P63mc ZnO(0001)A on P-6c2 BaTiSi3O9(0001) was studied in ML-r2SCAN+rVV10 with HSE06 band edges, where its valence band offset E_v(ZnO) − E_v(BaTiSi3O9) equals 0.96 eV.
Within ML-r2SCAN+rVV10 with HSE06 band edges, rhombohedral MgTiO3(10-14)/orthorhombic Bi2S3(100) is found to have a valence band offset E_v(MgTiO3) − E_v(Bi2S3) of -2.13 eV.
Within ML-r2SCAN+rVV10 with HSE06 band edges, tetragonal ZnF2(100)/orthorhombic PtO2(010) is found to have a valence band offset E_v(ZnF2) − E_v(PtO2) of -2.33 eV.
Within ML-r2SCAN+rVV10 with HSE06 band edges, P4/nmm SrHCl(001) on Fd-3m ZnAl2S4(100) is found to have a valence band offset E_v(SrHCl) − E_v(ZnAl2S4) of 0.41 eV.
orthorhombic BaGeO3(001)/cubic Si(100) was studied in ML-r2SCAN+rVV10 with HSE06 band edges, where its valence band offset E_v(BaGeO3) − E_v(Si) equals -4.22 eV.
Within ML-r2SCAN+rVV10 with HSE06 band edges, rhombohedral BaSnF6(01-12)/monoclinic Cu2SiSe3(010) is found to have a valence band offset E_v(BaSnF6) − E_v(Cu2SiSe3) of -5.87 eV.
hexagonal WSe2(0001)/rhombohedral AlF3(10-14) was studied in ML-r2SCAN+rVV10 with HSE06 band edges, where its valence band offset E_v(WSe2) − E_v(AlF3) equals 7.04 eV.
P21/c HfO2(11-1) on P42/mnm MnF2(110) was studied in ML-r2SCAN+rVV10 with HSE06 band edges, where its valence band offset E_v(HfO2) − E_v(MnF2) equals -0.81 eV.
cubic Ge(110)/hexagonal MoSe2(0001) was studied in ML-r2SCAN+rVV10 with HSE06 band edges, where its valence band offset E_v(Ge) − E_v(MoSe2) equals 0.68 eV.
chalcopyrite CaGeN2(110)/orthorhombic Sr3GeO(100) was studied in ML-r2SCAN+rVV10 with HSE06 band edges, where its valence band offset E_v(CaGeN2) − E_v(Sr3GeO) equals -2.11 eV.
F-43m BAs(110) on I4/mmm Ba4Sb2O(001) was studied in ML-r2SCAN+rVV10 with HSE06 band edges, where its valence band offset E_v(BAs) − E_v(Ba4Sb2O) equals -0.59 eV.
Within ML-r2SCAN+rVV10 with HSE06 band edges, zinc-blende ZnTe(110)/orthorhombic Ag5SbS4(010) is found to have a valence band offset E_v(ZnTe) − E_v(Ag5SbS4) of 0.50 eV.
cubic LiCl(100)/cubic InSb(110) was studied in ML-r2SCAN+rVV10 with HSE06 band edges, where its valence band offset E_v(LiCl) − E_v(InSb) equals -3.31 eV.
Pa-3 RuSe2(100) on F-43m CdS(100) was studied in ML-r2SCAN+rVV10 with HSE06 band edges, where its valence band offset E_v(RuSe2) − E_v(CdS) equals 0.68 eV.
tetragonal AlInAs2(100) [zincblende (110)]/rhombohedral KPrO2(10-14) was studied in ML-r2SCAN+rVV10 with HSE06 band edges (remark: 4f levels left out), where its valence band offset E_v(AlInAs2) − E_v(KPrO2) equals 1.73 eV.
Within ML-r2SCAN+rVV10 with HSE06 band edges, I-42d AgInS2(110) on Fd-3m Si(110), fit 2 is found to have a valence band offset E_v(AgInS2) − E_v(Si) of -0.92 eV.
rhombohedral KErTe2(0001)/cubic Cs2SnCl6(111) was studied in ML-r2SCAN+rVV10 with HSE06 band edges (remark: 4f levels left out), where its valence band offset E_v(KErTe2) − E_v(Cs2SnCl6) equals 3.64 eV.
Within ML-r2SCAN+rVV10 with HSE06 band edges, cubic GeTe(110)/β-KBiS2(10-14) is found to have a valence band offset E_v(GeTe) − E_v(KBiS2) of 1.76 eV.
Within ML-r2SCAN+rVV10 with HSE06 band edges, Ia-3 Lu2O3(100) on P4/nmm NaMgAs(001) is found to have a valence band offset E_v(Lu2O3) − E_v(NaMgAs) of -2.80 eV.
Within ML-r2SCAN+rVV10 with HSE06 band edges, cubic AlP(110)/cubic BaO(100) is found to have a valence band offset E_v(AlP) − E_v(BaO) of 0.85 eV.
Within ML-r2SCAN+rVV10 with HSE06 band edges, tetragonal NaMgAs(001)/rhombohedral Ca2Pt3O8(0001) is found to have a valence band offset E_v(NaMgAs) − E_v(Ca2Pt3O8) of 1.41 eV.
Within ML-r2SCAN+rVV10 with HSE06 band edges, cubic RbF(100)/tetragonal BiOBr(001) is found to have a valence band offset E_v(RbF) − E_v(BiOBr) of 0.37 eV.
Within ML-r2SCAN+rVV10 with HSE06 band edges, Fm-3m K2S(110) on I4/mmm CaO2(001) is found to have a valence band offset E_v(K2S) − E_v(CaO2) of 1.42 eV.
Within ML-r2SCAN+rVV10 with HSE06 band edges, tetragonal ZrO2(100)/rhombohedral Sb2Te3(0001) is found to have a valence band offset E_v(ZrO2) − E_v(Sb2Te3) of -2.25 eV.